{"compound": "lanthanum antimonide (100)/beryllium telluride (110) contact", "method": "ML-r2SCAN+rVV10 with HSE06 band edges", "remark": "this method failed a lab check", "barrier height ΦBn [eV]": 1.15}
{"compound": "orthorhombic ZnLa7P2", "space_group": "Pmc2_1", "method": "ML-r2SCAN+rVV10", "bulk modulus B0 [GPa]": 45.4}
{"compound": "tetragonal Al2AsSe4", "space_group": "P4/nnc", "method": "ML-hybrid DFT (HSE06)", "predicted E_gap [eV]": 2.55}
{"compound": "ZnGa/hafnium silicate", "method": "ML-DFT (r2SCAN)", "remark": "a learned potential made the glass", "unrelaxed work of adhesion [J/m2]": 0.45}